Estimates, from a fitted model

Columns: ML-estimated coefficient of thermal conductivity [W m⁻¹ K⁻¹]; ML-estimated Debye temperature [K]; ML-estimated shear modulus [GPa]; ML-estimated atomic volume [Å³]; ML-estimated compression modulus [GPa]
BaCo2SnSe6 (R3) = 0.91 196 18 25 36.9
Rb3Sb2I6Cl3 = 0.302 127 6.8 40 13.7
PbBiSeO (P4/nmm) = 0.83 169 24 23 60
Ce0.9Ho0.1Te1.85 = 3.49 201 28 31 58
Cs2AlWI3Cl6 = 0.56 118 5.8 34 11.1
Sc1.7In0.3O3 = 6.6 614 80 11.8 185
Eu0.6Zn0.4Te = 0.99 176 19 31 35.6
SrMg(SiO3)2 = 4.24 592 67 11.6 104
Tm2W5Se13 (P-1) = 2.72 219 32 22 58
CeHO = 3.99 382 50 14.2 88
AgCoS2 (I-42d) = 3.28 262 26 17.7 80
NbO0.795N0.265 (Fm-3m) = 23.2 488 140 11.8 256
Pr2Nb3Fe3O15 = 2.47 450 63 12.3 143
K18Sr3As2P6 = 0.85 220 10 34 20.1
YbCuSeO = 1.90 243 34 16.0 93
Zr6.0334Ta0.1866Mn0.73Te2.05 = 6.4 285 58 21 111
Sn0.1Si0.9S2 = 3.39 265 12 24 19.6
Lu2O2.92S0.08 = 7.7 387 73 14.2 155
MgGeAs2 = 8.4 296 27 24 63
Cs2ZnO2 = 1.05 180 13 23 35.8
LiAgSe = 1.02 231 20 19.2 49.7
Ca12Zr6Si3N20 = 3.11 540 68 14.1 124
Gd3FeO6 = 3.56 403 63 13.8 148
Fe6PdS10 = 5.1 347 31 16.3 74